ML estimates for materials that may not exist (not first-principles results):

Calculations on largely disordered Ca$_3$Sc deposited on a-HfO$_2$ with ML-DFT (r2SCAN) (remark: a learned potential made the glass) yield an unrelaxed work of adhesion of 3.51 J/m^2. Calculations on crystalline NbAlN$_2$ deposited on a-HfO$_2$ with ML-DFT (r2SCAN) (remark: a learned potential made the glass) yield an unrelaxed work of adhesion of 2.95 J/m^2. Calculations on largely disordered Si3Ni on amorphous Al2O3 with 7 O/nm² between them with ML-DFT (r2SCAN) (remark: a learned potential made the glass) yield an unrelaxed work of adhesion of 2.48 J/m^2. With ML-DFT (r2SCAN), we obtain for Be3Ir on amorphous ZrO2 (remark: a learned potential made the glass) an unrelaxed work of adhesion of 3.72 J/m^2.